Calculated results with some random noise added

Crystal; Symmetry; Case; Method; Result
zinc-blende InP; F-43m; tin-on-indium substitution next to a zinc-on-indium substitution; approximate HSE; E_bind (positive = bound) for Sn_In (q = +1) + Zn_In (q = -1) -> (Sn_In–Zn_In) (q = 0) 0.14 eV
zinc-blende GaAs; -; boron-on-gallium substitution next to a beryllium-on-gallium substitution; approximate HSE; E_bind (positive = bound) for B_Ga (q = 0) + Be_Ga (q = -1) -> (B_Ga–Be_Ga) (q = -1) 0.14 eV
corundum (Al2O3); -; magnesium-on-aluminum substitution; approximate HSE; acceptor ionization energy (-/0) 0.86 eV
wurtzite AlN; P63mc; hafnium-on-aluminum substitution; approximate HSE; acceptor ionization energy (-/0) 5.53 eV